Calculated results with some random noise added

formula & symmetry & system & functional & remark & result \\
\hline
HfSiO4 & - & He_int in charge state 0, zircon-type & approximate r2SCAN & - & migration barrier (along [0 0 1]) 0.18 eV \\
α-Al2O3 & - & F at a site normally held by O paired with a vacant O site at nearest-neighbour distance & approximate HSE06 & F_O–v_O(-2) has rearranged away from the named sites & energy of the -1/-2 transition above the valence band top 8.49 eV \\
InGaZnO4 & P2/m & vacant Ga site in the first coordination shell of Zn occupying one Ga site, an ordered alloy & approximate HSE06 & the host may rearrange around Zn_Ga–v_Ga(0); the host may rearrange around Zn_Ga–v_Ga(-1) & transition level for 0/-1 relative to the VBM 1.79 eV \\
monoclinic ZrO2 & - & Ti substituting for Zr as a nearest neighbour of a single La atom replacing Zr & approximate HSE06 & - & binding energy (attraction positive) for La_Zr(-1) + Ti_Zr(-1) → La_Zr–Ti_Zr(-2) -0.06 eV \\
β-Si3N4 & - & Mg_Si-Si_N complex & approximate HSE06 & - & complex binding energy for total charge -3 -1.35 eV \\
zinc-blende InP & F-43m & substitutional carbon on the phosphorus sublattice paired with substitutional cadmium on the indium sublattice & approximate HSE06 & C_P–Cd_In can rearrange into a lower defect & energy released by the reaction C_P(-1) + Cd_In(-1) + h⁺ → C_P–Cd_In(-1) 0.73 eV \\
zinc-blende GaAs & - & Se_As-V_As complex & approximate HSE06 & the host may rearrange around Se_As–v_As(0); Se_As–v_As can rearrange into a lower defect; v_As can rearrange into a lower defect & stabilization energy of the pair in Se_As(+1) + v_As(-1) → Se_As–v_As(0) 0.9 eV \\
zincite (ZnO) & - & silver on the zinc site paired with a sulfur atom occupying an oxygen site & approximate HSE06 & - & +3/0 charge-state transition energy above the VBM 0.91 eV \\
α-quartz SiO2 & - & As on Si's site & approximate HSE06 & - & transition level above valence band (+1/-1) 4.58 eV \\
4H-SiC & - & first-neighbour pair formed by the C monovacancy and P on the Si sublattice & approximate HSE06 & - & binding energy (positive if they attract) (P_Si(+1) + v_C(-1) → P_Si–v_C(0)) 1.72 eV \\
HfZrO4 & Pc & Ti at a site normally held by Hf in the first coordination shell of one C atom in place of a host O atom, an ordered alloy & approximate HSE06 & the host may rearrange around C_O(+4) & complex binding energy with E_F at mid-gap 1.66 eV \\
hexagonal La2O3 & - & Sr on La's site next to a vacancy of La & approximate HSE06 & the host may rearrange around Sr_La–v_La(0); the host may rearrange around Sr_La–v_La(-2) & 0/-2 ionization level above the VBM 1.07 eV \\